Estimated by a model fitted to DFT

film of tetragonal InGaAs$_2$ (001) [zincblende (100)] on monoclinic YTaO$_4$ (001)
functional: estimated r²SCAN+rVV10
ideal work of separation: 0.53 J m⁻²

Pnma Ru2Si(001) on Fm-3m HoS(100)
functional: estimated r²SCAN+rVV10
ideal work of separation: 2.37 J m⁻²

Cmc21 Zn2PN3(100) on R3m MoS2(0001)
functional: estimated r²SCAN+rVV10
ideal work of separation: 0.44 J m⁻²

film of hexagonal Dy (10$\bar{1}$0) on A15 Cr$_3$Si (100)
functional: estimated r²SCAN+rVV10
ideal work of separation: 3.48 J m⁻²

Pm-3m NbO(100) on F-43m InP(110)
functional: estimated r²SCAN+rVV10
remark: this method failed a lab check: work of separation
ideal work of separation: 2.54 J m⁻²

film of bcc K (111) on hexagonal Hf (0001)
functional: estimated r²SCAN+rVV10
ideal work of separation: 1.02 J m⁻²

film of TiSi$_2$ (001) (Cmcm) on cubic TaN (100)
functional: estimated r²SCAN+rVV10
ideal work of separation: 2.25 J m⁻²

Fm-3m Ir(100) on Im-3m Cs(100)
functional: estimated r²SCAN+rVV10
ideal work of separation: 1.71 J m⁻²

Fm-3m Be2C(111) on I41/amd CaCrO4(110)
functional: estimated r²SCAN+rVV10
ideal work of separation: 1.27 J m⁻²

film of antiperovskite Ti$_3$AlN (110) on orthorhombic SrGd$_2$O$_4$ (001)
functional: estimated r²SCAN+rVV10
remark: this method failed a lab check: work of separation
ideal work of separation: 2.49 J m⁻²

P63/mmc Re(0001) on F-43m CdS(110)
functional: estimated r²SCAN+rVV10
remark: this method failed a lab check: work of separation
ideal work of separation: 2.03 J m⁻²

TiAl (101) bonded to TiSi$_2$ (001) (C49 type)
functional: estimated r²SCAN+rVV10
remark: this method has passed no lab check, and failed one on pairs that react
ideal work of separation: 3.3 J m⁻²

I4/mmm NbGa3(112) on P4/mmm TaRu(110)
functional: estimated r²SCAN+rVV10
ideal work of separation: 4.19 J m⁻²

Pm-3m Ti3AlN(100) on Fd-3m ZnAl2O4(100)
functional: estimated r²SCAN+rVV10
remark: this method failed a lab check: work of separation
ideal work of separation: 3.11 J m⁻²

film of AlB2-type YSi$_2$ (11$\bar{2}$0) on orthorhombic MoP$_2$ (010)
functional: estimated r²SCAN+rVV10
ideal work of separation: 1.13 J m⁻²

film of cubic Nb$_3$Sn (110) on cubic GeTe (110)
functional: estimated r²SCAN+rVV10
remark: this method failed a lab check: work of separation
ideal work of separation: 3.36 J m⁻²

film of orthorhombic Na$_2$PtO$_2$ (011) on orthorhombic GdAlO$_3$ (110)
functional: estimated r²SCAN+rVV10
ideal work of separation: 1.42 J m⁻²

P63/mmc MnAs(10-11) on C2/c LuNbO4(010)
functional: estimated r²SCAN+rVV10
remark: this method failed a lab check: work of separation
ideal work of separation: 0.69 J m⁻²

R-3 Mo3Te4(01-12) on Im-3m Nb(110)
functional: estimated r²SCAN+rVV10
ideal work of separation: 1.88 J m⁻²

P63/mmc Zr2InN(0001) on Pnma PtSi(101)
functional: estimated r²SCAN+rVV10
ideal work of separation: 4.3 J m⁻²

I4/mmm SrGa4(112) on Fm-3m ScSe(100)
functional: estimated r²SCAN+rVV10
ideal work of separation: 0.92 J m⁻²

film of hexagonal Ti$_3$Se$_4$ (10$\bar{1}$0) on monoclinic TiS$_3$ (10$\bar{1}$)
functional: estimated r²SCAN+rVV10
remark: this method failed a lab check: work of separation
ideal work of separation: 1.99 J m⁻²

film of cubic CdSe (110) on cubic CsBr (110)
functional: estimated r²SCAN+rVV10
ideal work of separation: 0.35 J m⁻²

film of cubic Xe (111) on cubic CuI (110)
functional: estimated r²SCAN+rVV10
ideal work of separation: 0.14 J m⁻²

Pm-3m MgAu(110) on P6422 TaSi2(10-10)
functional: estimated r²SCAN+rVV10
ideal work of separation: 2.24 J m⁻²

film of hexagonal NbAu$_2$ (10$\bar{1}$0) on cubic BP (110)
functional: estimated r²SCAN+rVV10
remark: this method failed a lab check: work of separation
ideal work of separation: 3.36 J m⁻²

film of hexagonal TiSe (10$\bar{1}$0) on rhombohedral LaAlO$_3$ (01$\bar{1}$2)
functional: estimated r²SCAN+rVV10
remark: this method failed a lab check: work of separation
ideal work of separation: 0.97 J m⁻²

film of fcc Ag (110) on hexagonal Ta$_3$AlC$_2$ (0001)
functional: estimated r²SCAN+rVV10
ideal work of separation: 2.98 J m⁻²

film of hexagonal Ru (10$\bar{1}$0) on orthorhombic RbO (011)
functional: estimated r²SCAN+rVV10
remark: this method failed a lab check: work of separation
ideal work of separation: 0.72 J m⁻²

film of C15 NdPt$_2$ (100) on β-Mo$_2$N (001)
functional: estimated r²SCAN+rVV10
ideal work of separation: 2.88 J m⁻²

film of cubic FeNi$_3$ (110) on monoclinic LaNbO$_4$ (110)
functional: estimated r²SCAN+rVV10
remark: this method failed a lab check: work of separation
ideal work of separation: 1.24 J m⁻²

film of 1T-PdTe$_2$ (0001) on cubic PbS (110)
functional: estimated r²SCAN+rVV10
remark: this method failed a lab check: work of separation
ideal work of separation: 0.49 J m⁻²